formula & space group & functional & remark & result \\
\hline
triclinic Mo6VTa & P-1, No. 2 & ML-r2SCAN & without LO-TO splitting & highest phonon wavenumber at q = 0 (without LO–TO splitting) 289 1/cm \\
a-Tb2O3/Ge interface & - & ML-r²SCAN with hybrid band edges & a learned potential made the glass; this method failed a lab check; 4f levels left out & electron tunneling barrier 2.35 eV \\
ML ZrSe2 on an Au(111) electrode & - & ML-r²SCAN+rVV10 & - & work of separation without relaxation 0.65 J m-2 \\
rhombohedral Sr6BiAlB6O18 & R-3, No. 148 & ML-r²SCANh & - & static relative permittivity 12.2 \\